These calculated values have been blurred a little, so none is exact

{"compound": "GaN", "system": "interstitial Cr atoms [+3], wurtzite, unpaired electrons: 3", "method": "approximate HSE06", "migration barrier (within the (0 0 1) plane) [eV]": 2.12}
{"compound": "BeO", "system": "N atom at an interstitial site with charge -1, wurtzite", "method": "approximate HSE06", "activation energy for migration (in all three dimensions) [eV]": 1.91}
{"compound": "LaAlO3", "space_group": "R-3c", "system": "Pd migration by the interstitial mechanism, rhombohedral, charge +2", "method": "approximate HSE06", "migration enthalpy (in all three dimensions) [eV]": 3.34}
{"compound": "TiO2", "space_group": "P42/mnm", "system": "Pd_int with charge +2, rutile", "method": "approximate HSE06", "kinetic barrier to long-range diffusion (along [0 0 1]) [eV]": 1.42}
{"compound": "zinc-blende ZnTe", "system": "H interstitial [+1]", "method": "approximate r2SCAN", "migration barrier (in all three dimensions) [eV]": 0.5}
{"compound": "Al2O3", "space_group": "R-3c", "system": "S atom at an interstitial site in charge state +2, corundum", "method": "approximate r2SCAN", "kinetic barrier to long-range diffusion (in all three dimensions) [eV]": 2.13}
{"compound": "GaAs", "space_group": "F-43m", "system": "substitutional B on the Ga sublattice diffusing with a Ga vacancy in charge state -3, zinc-blende", "method": "approximate HSE06", "migration barrier (in all three dimensions) [eV]": 3.4}
{"compound": "Sc2O3", "space_group": "Ia-3", "system": "interstitial Au atom in the -1 charge state, bixbyite", "method": "approximate r2SCAN", "remark": "In r2SCAN a form with the displaced host atom further from the guest, or the host further rearranged, lies up to 0.8 eV below the lowest compact form", "migration barrier (in all three dimensions) [eV]": 1.4}
{"compound": "GaSb", "space_group": "F-43m", "system": "aluminum migration by the interstitial mechanism, zinc-blende, charge +1", "method": "approximate r2SCAN", "migration enthalpy (in all three dimensions) [eV]": 1.69}
{"compound": "Si", "space_group": "Fd-3m", "system": "interstitial H diffusion, diamond-cubic, charge -1", "method": "approximate r2SCAN", "migration barrier (in all three dimensions) [eV]": 0.87}
{"compound": "MoS2", "space_group": "P63/mmc", "system": "Al interstitial with charge +1, bulk 2H", "method": "approximate r2SCAN", "migration barrier (within the (0 0 1) plane) [eV]": 1.69}
{"compound": "In0.5Ga0.5As, with In and Ga in alternate (001) planes (the real alloy is mostly random)", "system": "0 state of Ni_i", "method": "approximate HSE06", "activation energy for migration (in all three dimensions) [eV]": 0.49}
{"compound": "La2O3", "space_group": "P-3m1", "system": "interstitially diffusing S [-2], hexagonal", "method": "approximate r2SCAN", "remark": "In r2SCAN a form with the displaced host atom further from the guest, or the host further rearranged, lies up to 1.2 eV below the lowest compact form; The lowest form's or the saddle's largest moves, in the smaller cell and then in HSE06, add up to over 0.8 Å, so HSE06's value is less sure", "migration energy (within the (0 0 1) plane) [eV]": 0.97}
{"compound": "bulk 2H-WSe2", "system": "Be atom at an interstitial site, q = +2", "method": "approximate HSE06", "activation energy for migration (within the (0 0 1) plane) [eV]": 0.37}
{"compound": "SiC", "space_group": "P63mc", "system": "Cl_i carrying total charge +1, 4H", "method": "approximate r2SCAN", "long-range migration barrier (within the (0 0 1) plane) [eV]": 1.59}
{"compound": "zinc-blende AlAs", "system": "Se(As) diffusing via V(As) carrying total charge -2", "method": "approximate HSE06", "diffusion barrier (in all three dimensions) [eV]": 2.99}
{"compound": "YOF", "space_group": "R-3m", "system": "Zr migration by the interstitial mechanism, rhombohedral, charge +2, unpaired electrons: 2", "method": "approximate r2SCAN", "remark": "In r2SCAN the search met a form with two or more host atoms on other elements' sites, 4.4 eV under the path's top; If the spin changes on the way, to 0 unpaired electrons, the barrier in r2SCAN could be as low as 4.44 eV; If the spin changes on the way, to 0 unpaired electrons, the barrier in HSE06 could be as low as 4.43 eV", "migration barrier (within the (0 0 1) plane) [eV]": 4.61}
{"compound": "Au", "space_group": "Fm-3m", "system": "Nb migration by the vacancy mechanism, fcc, on Au's site, paired with a vacancy of Au", "method": "approximate r2SCAN", "activation energy for migration (in all three dimensions) [eV]": 1.63}
{"compound": "In2O3", "space_group": "Ia-3", "system": "diffusing Cl interstitials [-1], bixbyite", "method": "approximate r2SCAN", "diffusion barrier (in all three dimensions) [eV]": 1.58}
{"compound": "GaP", "space_group": "F-43m", "system": "migration of interstitial Mn, zinc-blende, charge 0, unpaired electrons: 3", "method": "approximate r2SCAN", "activation energy for migration (in all three dimensions) [eV]": 1.05}
{"compound": "α-quartz SiO2", "system": "mobile interstitial Mg carrying total charge +2", "method": "approximate r2SCAN", "kinetic barrier to long-range diffusion (along [0 0 1]) [eV]": 0.15}
{"compound": "BN", "system": "interstitial As with charge +1, hexagonal, unpaired electrons: 2", "method": "approximate r2SCAN", "migration barrier (within the (0 0 1) plane) [eV]": 0.01}
{"compound": "TiC", "space_group": "Fm-3m", "system": "vacancy-mediated rhenium diffusion, rock-salt, on Ti's site, paired with a vacancy of Ti", "method": "approximate r2SCAN", "remark": "The search reached its limit of time before it had tried every likely hop, so a lower path is likelier than usual; The C atoms round a vacancy of Ti can bond to each other in many ways, of which a search meets only some", "migration barrier (in all three dimensions) [eV]": 4.38}
{"compound": "BAs", "system": "interstitial Au carrying total charge +1, zinc-blende", "method": "approximate HSE06", "kinetic barrier to long-range diffusion (in all three dimensions) [eV]": 0.69}